# A fitted model's guesses (not calculations)

ML-HSE run on TlPuO4 [P21/c, no. 14] finished: estimated energy gap = 2.52 eV
ML-r²SCAN run on (010)-oriented ScB2Al3 surface [Cmmm, no. 65] finished: surface energy σ = 1.34 J m⁻²
ML-r²SCAN+U on a learned potential's paths run on La4Cu3WO12 [P63/mmc, no. 194], O_i migration, ion charge: -2, path: the easiest finished: migration barrier = 1.09 eV
ML-r²SCAN run on HfSi on amorphous ZrO2 (remark: a learned potential made the glass; this method failed a lab check) finished: EWF = 3.77 eV
ML-r²SCAN with HSE06 band edges run on Na3TlF6 [P21/c, no. 14], magnesium replacing sodium (remark: further charges may be stable) finished: transition level ε(1+/0) measured from the VBM = 4.45 eV
ML-r²SCAN run on Cs2La2TeO3 [I4/mmm, no. 139], La and Te on each other's sites, charge: 0 finished: antisite pair formation energy (nearby sites) = 8.48 eV
ML-r²SCAN+rVV10 run on monolayer GeS on MoSi2(110) finished: work per unit area to rigidly separate the interface = 1.44 J m⁻²
ML-HSE run on Sn3Te2Se [P-3m1, no. 164] finished: estimated energy gap = 0.00 eV
ML-r²SCAN run on (010)-oriented Y3Sb2As surface [Cmmm, no. 65] finished: electron work function = 3.95 eV
ML-r²SCAN run on FeCo4Ni3 [P4/mmm, no. 123] finished: plasma frequency = 6.59 eV
ML-r²SCAN+rVV10 run on La3SnO [P-1, no. 2] finished: E_form = -1.63 eV/atom
ML-r²SCAN+rVV10 run on La4IrSe3 [Cmmm, no. 65] finished: B0 = 68 GPa
ML-r²SCAN run on Rb4SiO4 (rubidium orthosilicate) [P-1, no. 2] finished: hole effective mass = 10.4 m_e
ML-r²SCAN+rVV10 with HSE06 band edges run on Fm-3m Mg2Ge(110)/R-3c Al2O3(0001) finished: valence band offset (Mg2Ge relative to Al2O3) = 4.91 eV
an ML model of a dielectric-dependent hybrid + spin-orbit coupling run on interface of Ag0.5K0.5NbO3 with KTaO3, coherently strained to (001)-oriented SrTiO3 (remark: this method failed a lab check) finished: valence band offset (K0.5Ag0.5NbO3 relative to KTaO3) = 0.71 eV
ML-r²SCAN run on Os4ZnAl6Si [P2, no. 3] finished: E_form = -0.50 eV/atom
ML-HSE run on Mg2SnSiN4 [Pmn21], C on N's site (remark: further charges may be stable) finished: transition level ε(0/1-) measured from the VBM = 1.93 eV
ML-r²SCAN run on (210)-oriented Y4PtMn surface [P4/mcc, no. 124] finished: electron work function = 3.16 eV
ML-HSE run on a-Se-Ge-Sb (27 at.% Ge and 13 at.% Sb, balance Se) (remark: a learned potential made the glass) finished: estimated energy gap excluding band tails = 2.07 eV
ML-r²SCAN run on GaSbO2 [P-6m2, no. 187] finished: shear modulus of elasticity = 54 GPa
ML-r²SCAN+rVV10 with HSE06 band edges run on P-4m2 AlGaAs2(001) [zincblende (100)] on Pm-3m KMgF3(100) finished: valence band offset (AlGaAs2 relative to KMgF3) = 4.89 eV
ML-r²SCAN run on a-SiBON (23 at.% Si, 14.7 at.% B, 50.4 at.% O and 11.8 at.% N) (remark: a learned potential made the glass) finished: static dielectric constant = 4.18
ML-r²SCAN run on (212)-oriented Mg3HfIr4 surface [P4/mmm, no. 123] finished: surface energy σ = 2.26 J m⁻²
ML-r²SCAN+rVV10 with HSE06 band edges run on LiCl(110) covered by Pd(111) finished: Schottky barrier height for electrons = 4.32 eV
ML-r²SCAN run on MnTlSnF5 [P31m, no. 157] (remark: without LO-TO splitting) finished: highest-frequency Γ mode without LO–TO splitting = 441 cm⁻¹
ML-r²SCAN+rVV10 run on Al(NO3)2F [R-3, no. 148] finished: hole effective mass = 6.4 m_e
ML-r²SCAN with hybrid band edges run on amorphous Zr0.6La0.4O1.8/SiGe3 interface (remark: a learned potential made the glass; this method failed a lab check) finished: conduction band offset (Zr0.6La0.4O1.8 relative to SiGe3) = 2.25 eV
ML-r²SCAN+U run on CaTi4O8 [C2/m] finished: conduction-band effective mass = 2.39 m_e
ML-r²SCAN+rVV10 run on C7H8Cl3N [P21/c] finished: conduction-band effective mass = 5.2 m_e
ML-r²SCAN+rVV10 run on Bi2O(SO4) [C2/m, no. 12], (001)-oriented surface, from the bulk band edges finished: IP = 6.54 eV
ML-r²SCAN with hybrid band edges run on amorphous Si0.1Hf0.9O2/GaN interface (remark: a learned potential made the glass; this method failed a lab check) finished: conduction band offset (Hf0.9Si0.1O2 relative to GaN) = 2.10 eV
ML-r²SCAN+rVV10 run on K2CePu2S6 [C2/m, no. 12] finished: plasma frequency = 0.27 eV